Estimates from a network trained on simulations:

ML-r²SCAN run on C₃SiO₈ (P3₂21) finished: energy-harvesting figure of merit FOM_max = 0.66 GPa
ML-r²SCAN run on Lu₂Si₂O₇ (P4₁2₁2) finished: energy-harvesting figure of merit FOM_max = 0.16 GPa
ML-r2SCAN+rVV10 and r2SCAN run on PbMgGeS₄ (I4̄) finished: energy-harvesting figure of merit FOM_max = 5.29 GPa
ML-r2SCAN+rVV10 and r2SCAN run on Li₂Ga₂Te₃S (C2) finished: energy-harvesting figure of merit FOM_max = 0.26 GPa
ML-r2SCAN+rVV10 and r2SCAN run on GaB26As27 (C2) finished: energy-harvesting figure of merit FOM_max = 0.50 GPa
ML-r2SCAN and HSE06 run on MnSiN₂ (Pna2₁) finished: energy-harvesting figure of merit FOM_max = 6.54 GPa
ML-r2SCAN+U and HSE06 run on Mg₂VWO₆ (P1) finished: energy-harvesting figure of merit FOM_max = 5.42 GPa
ML-r²SCAN run on BiSnSbO₆ (C2) finished: energy-harvesting figure of merit FOM_max = 2.70 GPa
ML-r2SCAN+U and HSE06 run on CuNiAs₂O₇ (P1) finished: energy-harvesting figure of merit FOM_max = 7.09 GPa
ML-r²SCAN run on Ba₄Si₂O₇(OH)₂ (Cmc2₁) finished: energy-harvesting figure of merit FOM_max = 0.31 GPa
ML-r2SCAN+rVV10 and r2SCAN run on Ca₂CdP₂ (Cmc2₁) finished: energy-harvesting figure of merit FOM_max = 4.36 GPa
ML-r²SCAN run on BaW₂TeO₉ (P2₁) finished: energy-harvesting figure of merit FOM_max = 2.55 GPa